These calculated values have been blurred a little, so none is exact

polar orthorhombic HfO2 (Pca21), substitutional N on the O site complexed with substitutional Mg on the Hf site | approximate HSE06 (remark: the host may rearrange around Mg_Hf(0)) | binding energy (positive if they attract) (Mg_Hf(0) + N_O(+3) → Mg_Hf–N_O(+3)) 3.56 eV